Fr2KBiF6 (space group Fm-3m), (110) surface by ML-DFT (r2SCAN) => surface energy per unit area 0.23 J m⁻²
Ba<sub>2</sub>GdNbO<sub>6</sub> (space group I4/m) by ML-r2SCAN and HSE06 => optical dielectric constant 4.25
Ta<sub>2</sub>MnCo(110) (space group Fm-3m) by ML-DFT (r2SCAN) => ΔE<sub>ads</sub>(CO) at the r²SCAN level -2.66 eV
InS2 (space group P-1), (010) surface, from the bulk band edges by ML-r2SCAN+rVV10 => ionization potential (IP) 5.74 eV
amorphous Si<sub>25.5</sub>Sn<sub>9.1</sub>Y<sub>3.4</sub>O<sub>37.2</sub>N<sub>24.8</sub> by ML-r2SCAN+rVV10 (remark: a learned potential made the glass) => E 123 GPa
Pb<sub>4</sub>Te<sub>2</sub>Se<sub>3</sub> (space group P-3m1) by ML-vdW-DF3-opt2 => formation energy per atom -0.37 eV/atom
NaLuPt<sub>6</sub>Ag<sub>2</sub>B<sub>2</sub>(001) (space group Amm2) by ML-RPBE => E<sub>ads</sub>(H) from RPBE -0.20 eV
C<sub>14</sub>H<sub>6</sub>S<sub>4</sub> (space group I4<sub>1</sub>), at a temperature of 300 K by ML-DFT (r2SCAN) => κ<sub>L</sub> (isotopically pure) 2.17 W/(m K)
SrSc<sub>2</sub>BeO<sub>5</sub> (space group P2<sub>1</sub>/c) by ML-DFT (r2SCAN) => optical dielectric constant 4.10
amorphous Zr<sub>18.3</sub>W<sub>11.2</sub>O<sub>70.4</sub> by ML-r2SCAN+rVV10 (remark: a learned potential made the glass) => formation energy -3.01 eV/atom
Nb(110)–KBr(110) interface by ML-r2SCAN+rVV10 with HSE06 band edges => Schottky barrier to the conduction band 1.28 eV
LaAu3S6 (space group I-43m), (110) surface by ML-DFT (r2SCAN) => ionization potential (IP) 5.84 eV
ZnHfWO<sub>6</sub>(0001) (space group R3) by an ML model of the study of adsorption in HSE06 (starting from r2SCAN's structures) => F adsorption energy (HSE06) 2.18 eV
OsSb<sub>2</sub>(101) (Pnnm)/Sm<sub>2</sub>O<sub>2</sub>Te(101) (I4/mmm) heterojunction, fit 2 by ML-r2SCAN+rVV10 with HSE06 band edges (remark: 4f levels left out) => valence band offset of OsSb<sub>2</sub> with respect to Sm<sub>2</sub>O<sub>2</sub>Te 0.42 eV
Na<sub>2</sub>TlLaF<sub>8</sub> (space group Pmmm) by ML-DFT (r2SCAN) => bulk modulus B 70 GPa
Dy5Ga2SiTe4 (space group P6/mmm) by ML-r2SCAN+rVV10 (remark: without LO-TO splitting) => maximum zone-center phonon frequency (no LO-TO splitting) 308 cm^-1